Surrogate-model predictions

| Formula | Theory | Remark | Work of separation per unit area [J/m²] |
|---|---|---|---|
| orthorhombic Mo₂C(010) on top of rhombohedral PdCoO₂(011̄2) | ML-r2SCAN+rVV10 | - | 3.32 |
| hexagonal WC(101̄0) on top of cubic HoNiSb(110) | ML-r2SCAN+rVV10 | this method failed a lab check: work of separation | 2.91 |
| P-3m1 CaMg2Bi2(0001) on R-3 NaBiO3(0001) | ML-r2SCAN+rVV10 | - | 1.77 |
| F-43m InP(110) on I-42d CuInSe2(101) | ML-r2SCAN+rVV10 | - | 0.73 |
| Fm-3m Rh(111) on P63/mmc Ti2AlC(0001) | ML-r2SCAN+rVV10 | - | 6.05 |
| monoclinic ZnWO₄(110) on top of tetragonal BaWO₄(101) | ML-r2SCAN+rVV10 | - | 0.75 |
| tetragonal ZrAl₃(101) on top of hexagonal Ti₃Se₄(101̄0) | ML-r2SCAN+rVV10 | - | 1.71 |
| tetragonal Zr₃Te(110) on top of orthorhombic CrB(010) | ML-r2SCAN+rVV10 | - | 4.82 |
| Fm-3m Au(111) on Pm-3m NdZn(110) | ML-r2SCAN+rVV10 | - | 2.87 |
| orthorhombic TiB(001) on top of hexagonal TiB₂(101̄2) | ML-r2SCAN+rVV10 | - | 6.67 |
| orthorhombic Si₂N₂O(110) on top of cubic CuCl(110) | ML-r2SCAN+rVV10 | - | 0.84 |
| Fddd TiGe2(010) on R-3c GaF3(0001) | ML-r2SCAN+rVV10 | this method failed a lab check: work of separation | 1.66 |